Q: What does ML-HSE06 give for a-Si16.7Al16Ta2.8O64.5 (remark: a learned potential made the glass)?
A: The estimated bandgap with tail states is 5.4 eV.

Q: What does ML-r²SCAN+rVV10 give for Pm-3m ScPd3(100) on P4/mbm Mo3B2(100) (remark: this method failed a lab check)?
A: The work of interfacial separation is 4.2 J m-2.

Q: What does ML-HSE06 with spin-orbit coupling where it matters, over all directions give for BaSnTeO6 (P312)?
A: The electron effective mass is 0.5 m_e.

Q: What does ML-r²SCAN give for the interface between Os3Si and amorphous ZrO2 (remark: a learned potential made the glass; this method failed a lab check)?
A: The effective work function is 4.4 eV.

Q: What does ML-r²SCAN give for the (117) SrZr3CS5 surface (#38)?
A: The r²SCAN ΔE_ads(H) is -0.5 eV.

Task: estimate the ML-r²SCAN result for the amorphous SiO2/HfO2 interface with 3.6×10¹⁴ cations per cm² (50% Mg, 50% V) added as an oxide layer (remark: a learned potential made the glass; this method failed a lab check; the HfO2 is largely crystalline).
Answer: gate threshold voltage shift -0.20 V

Q: What does ML-r²SCAN+rVV10 give for a Ti3C2Cl2 contact to 1L-PtS2?
A: The unrelaxed work of separation W_sep is 0.2 J m-2.

Task: estimate the ML-r²SCAN result for rhodium platinum zirconium germanide (RhPtZr4Ge2) (#187).
Answer: estimated E_gap 0.0 eV